Task: estimate the ML-DFT (r2SCAN) result for a stack with a mixed oxide of phosphorus (50%) and vanadium (50%) between amorphous SiO$_{2}$ and amorphous HfO$_{2}$ at a coverage of 10.9×10¹⁴ cations/cm² (remark: a learned potential made the glass; this method failed a lab check; the HfO2 is largely crystalline).
Answer: V$_{th}$ shift -0.39 V